compound & space group & system & theory & median heat-carrier MFP [nm] \\
\hline
Mg₃Cd₃Sn₆As₁₂P₂ & I4̄, tetragonal & calculated at 300 K & ML-r2SCAN & 176 \\